These calculated values have been blurred a little, so none is exact

At the approximate HSE level, Sn(Zn)–V(O) in wurtzite zinc oxide in No. 186 (remark: Sn_Zn–v_O(+4) may not be converged) shows a (4+/2+) defect level above the top of the valence band of 0.34 eV.
According to approximate HSE, V(Al)–V(O) in theta-aluminum oxide has a (2-/3-) defect level above the top of the valence band of 5.63 eV.
At the approximate HSE level, N on O's site next to Sn on Hf's site in monoclinic HfO2 in P21/c (remark: some electrons of N_O–Sn_Hf(-3) may be the host's own) shows a binding energy of the complex (energy released on pairing) for N(O)′ + Sn(Hf)′′ → (N(O)–Sn(Hf))′′′ of -0.5 eV.
According to approximate HSE, Al(Si)–Sc(Si) in 4H-silicon carbide has a (-/2-) defect level above the top of the valence band of 0.52 eV.
According to approximate HSE, Al(Ga)–Sn(Ga) in β-gallium(III) oxide in No. 12 has a binding energy of the complex (energy released on pairing) for n-type limit, E_F = E_c of -0.03 eV.
According to approximate HSE, Sn on Si's site next to interstitial K in alpha-quartz SiO2 in P3221 (remark: the host may rearrange around Sn_Si–K_i(-1); the host may rearrange around K_i(-1)) has a binding energy of the complex (energy released on pairing) for Sn(Si)× + Kᵢ′ → (Sn(Si)–Kᵢ)′ of 5.25 eV.
According to approximate r²SCAN, Na migration by the interstitial mechanism in BN in F-43m (zinc-blende, charge +1) has a three-dimensional migration energy of 1.7 eV.
According to approximate HSE, O(N)–V(N) in hexagonal gallium nitride has a binding energy of the complex (energy released on pairing) for O(N)• + V(N)• → (O(N)–V(N))•• of -0.5 eV.